Output of a DFT surrogate for real and hypothetical materials (not simulated directly):

With an ML model of a dielectric-dependent hybrid with spin–orbit coupling, we obtain for AgTa0.25Sb0.75O3/YScO3 on AgNbO3(001) (remark: this method failed a lab check) a conduction band step from AgTa₀.₂₅Sb₀.₇₅O₃ to YScO₃ of 3.95 eV.
Calculations on ScPdSb (100) with an YN (100) overlayer, lattice match 3 with ML-r2SCAN+rVV10 with HSE06 band edges yield a valence band step from ScPdSb to YN of -1.14 eV.
Calculations on NiSnO₃ (R3c, rhombohedral) with ML-r2SCAN+U and HSE06 yield an ε_s of 10.8.
With ML-HSE06, we obtain for fluorine replacing tellurium (F_Te) in Sb₂Te₃ (C2/m, monoclinic) (remark: further charges may be stable) a (0/+) level relative to the valence band maximum of 0.46 eV.
With an ML model of a dielectric-dependent hybrid with spin–orbit coupling, we obtain for the β-Al₁.₅Ga₀.₅O₃–β-Al₀.₇₅In₀.₂₅GaO₃ heterointerface on β-Al₀.₅Ga₁.₅O₃(001) (remark: this method failed a lab check) a conduction band step from β-Al₁.₅Ga₀.₅O₃ to β-Al₀.₇₅In₀.₂₅GaO₃ of -0.90 eV.
With an ML model of the study of a defect (r2SCAN+rVV10, against HSE06's band edges), we obtain for nickel replacing bismuth (Ni_Bi) in SrBi₂O₄ (C2/m, monoclinic) (remark: further charges may be stable) an E_form (mid-gap Fermi level, growth conditions favoring the defect) of 1.33 eV.
Calculations on PbOs₂O₂Cl₆ (Immm, orthorhombic) with ML-HSE06 yield a predicted band-gap energy of 0.85 eV.
Calculations on Nb₃₇Si₁₇SbRu₃C₁₉ (I4̄2d, tetragonal) with ML-r2SCAN yield a predicted band-gap energy of 0.00 eV.
With ML-r2SCAN+U, we obtain for the (101̄0) surface of Zn₃TiO₅ (P6₃/mmc, hexagonal) (from the bulk band edges) an ionisation energy of 6.01 eV.
With ML-r2SCAN, we obtain for a neutral titanium-site vacancy (V_Ti) in Hf₆C₅Ti (Fmm2, orthorhombic) (Ti-rich) an E_f of 4.91 eV.
Calculations on a PtSb (101̄1)/InPO₄ (010) stack with ML-r2SCAN+rVV10 (remark: this method failed a lab check) yield a work of separation W_sep of 0.94 J/m^2.
With ML-r2SCAN+rVV10 with HSE06 band edges, we obtain for Pb₂ZrTiO₆ (100) [perovskite (110)] with a Cu₂SiSe₃ (010) overlayer, lattice match 2 a valence band step from Pb₂ZrTiO₆ to Cu₂SiSe₃ of 2.37 eV.
Calculations on non-crystalline germanium-arsenic-antimony-selenium (11 at.% Ge, 27 at.% As, 10 at.% Sb and 52 at.% Se) with ML-HSE06 (remark: a learned potential made the glass) yield a predicted bandgap energy with band tails omitted of 2.07 eV.
Calculations on the (100) surface of SrGdCoO₄ (I4mm, tetragonal) with ML-r2SCAN+U yield an ionisation energy of 4.02 eV.
With ML-r2SCAN+rVV10 with HSE06 band edges, we obtain for a film of TiAl (101) on NbRuSb (110) (remark: this method failed a lab check) a φ_Bn of 0.29 eV.
With ML-r2SCAN+rVV10, we obtain for SbSiO₃ (P4̄3n, cubic) a directionally averaged lattice thermal conductivity κ_l at 300 K for a monoisotopic composition (Peierls–Boltzmann equation, r2SCAN) of 2.82 W/(m·K).